Machine-learning estimates, not calculations

ScRh<sub>3</sub> (110) on top of Nb (100) by estimated r2SCAN+rVV10 → work of separation 5.2 J/m²
δ-NbN (100) on top of MgAu (111) by estimated r2SCAN+rVV10 → work of separation 1.5 J/m²
P4/nmm HfSiS(001) on P42/mnm RuO2(101) by estimated r2SCAN+rVV10 → work of separation 0.7 J/m²
Ni<sub>3</sub>Sn<sub>4</sub> (001) on top of CaCd<sub>2</sub>As<sub>2</sub> (0001) by estimated r2SCAN+rVV10 (remark: this method failed a lab check: work of separation) → work of separation 1 J/m²
TiSb<sub>2</sub> (101) on top of ZrRu (100) by estimated r2SCAN+rVV10 → work of separation 3.5 J/m²
Pm-3m LaCd(100) on Fd-3m Si(100) by estimated r2SCAN+rVV10 (remark: this method failed a lab check: work of separation) → work of separation 4 J/m²
Sr<sub>2</sub>Nb<sub>2</sub>O<sub>7</sub> (010) on top of DyCl<sub>3</sub> (001) by estimated r2SCAN+rVV10 → work of separation 0.3 J/m²
V<sub>3</sub>B<sub>2</sub> (100) on top of Pt<sub>3</sub>Ge (112) by estimated r2SCAN+rVV10 → work of separation 5.2 J/m²
Pd<sub>3</sub>B (001) on top of GaP (100) by estimated r2SCAN+rVV10 (remark: this method failed a lab check: work of separation) → work of separation 2.2 J/m²
ScB<sub>12</sub> (111) on top of HfW<sub>2</sub> (111) by estimated r2SCAN+rVV10 → work of separation 7.8 J/m²
P-31m CaSb2O6(10-11) on Fm-3m SrF2(111) by estimated r2SCAN+rVV10 → work of separation 1 J/m²
Cu (100) on top of Lu (10-11) by estimated r2SCAN+rVV10 → work of separation 3.2 J/m²
PtSi (101) on top of Ta<sub>3</sub>AlC<sub>2</sub> (0001) by estimated r2SCAN+rVV10 → work of separation 4.2 J/m²
Cu3Au(111) on MoB2(10−14) (rhombohedral MoB2 structure) by estimated r2SCAN+rVV10 (remark: this method has passed no lab check, and failed one on pairs that react) → work of separation 2.9 J/m²
V<sub>3</sub>S (101) on top of bcc W (110) by estimated r2SCAN+rVV10 → work of separation 4.6 J/m²
Fd-3m HfW2(111) on P21/m HfSe3(001) by estimated r2SCAN+rVV10 (remark: this method failed a lab check: work of separation) → work of separation 3.3 J/m²
ZrMo<sub>2</sub> (110) on top of RbNdO<sub>2</sub> (10-14) by estimated r2SCAN+rVV10 (remark: this method failed a lab check: work of separation) → work of separation 1.3 J/m²
Sr(001) on WSi2(110) (molybdenum disilicide structure) by estimated r2SCAN+rVV10 (remark: this method has passed no lab check, and failed one on pairs that react) → work of separation 1.7 J/m²
Fm-3m Co2MnGa(100) on Fd-3m Si(110) by estimated r2SCAN+rVV10 (remark: this method failed a lab check: work of separation) → work of separation 3.7 J/m²
MoN (11-20) on top of InF<sub>3</sub> (01-12) by estimated r2SCAN+rVV10 (remark: this method failed a lab check: work of separation) → work of separation 2 J/m²
YPd<sub>3</sub> (100) on top of FeSe<sub>2</sub> (101) by estimated r2SCAN+rVV10 (remark: this method failed a lab check: work of separation) → work of separation 2.3 J/m²
Ru (10-11) on top of LiO (0001) by estimated r2SCAN+rVV10 (remark: this method failed a lab check: work of separation) → work of separation 1 J/m²
Ho (0001) on top of CrCl<sub>3</sub> (0001) by estimated r2SCAN+rVV10 (remark: this method failed a lab check: work of separation) → work of separation 1.2 J/m²
Pm-3m CsAu(110) on Pnma LaYO3(001) by estimated r2SCAN+rVV10 → work of separation 0.9 J/m²
TiAl<sub>3</sub> (101) on top of Pm (0001) by estimated r2SCAN+rVV10 → work of separation 2.7 J/m²
P63/mmc CrSb(10-10) on Pm-3m UO3(100) by estimated r2SCAN+rVV10 (remark: this method failed a lab check: work of separation) → work of separation 1.2 J/m²
Im-3m Ta(110) on Pnma LaInO3(100) by estimated r2SCAN+rVV10 (remark: this method failed a lab check: work of separation) → work of separation 3.3 J/m²
Fm-3m Cu(111) on Pca21 PtGeSe(010) by estimated r2SCAN+rVV10 (remark: this method failed a lab check: work of separation) → work of separation 1.7 J/m²
NbAu<sub>2</sub> (10-10) on top of tetragonal HfO<sub>2</sub> (001) by estimated r2SCAN+rVV10 (remark: this method failed a lab check: work of separation) → work of separation 2.2 J/m²
CoAl (110)/CoSi<sub>2</sub> (111) (fluorite structure) by estimated r2SCAN+rVV10 (remark: this method has passed no lab check, and failed one on pairs that react) → work of separation 3.7 J/m²
Nb<sub>2</sub>Se<sub>3</sub> (10-1) on top of Nb<sub>3</sub>B<sub>2</sub> (100) by estimated r2SCAN+rVV10 → work of separation 2 J/m²
AgGaTe<sub>2</sub> (101) on top of Ba<sub>2</sub>ZnO<sub>3</sub> (001) by estimated r2SCAN+rVV10 → work of separation 0.9 J/m²